Surrogate-model predictions for possibly hypothetical materials (not calculations).

rhombohedral B (R-3m, no. 166), point defect V_B | ML-DD-RSH-CAM (remark: further charges may be stable) | acceptor ionization energy (0/1-) 0.68 eV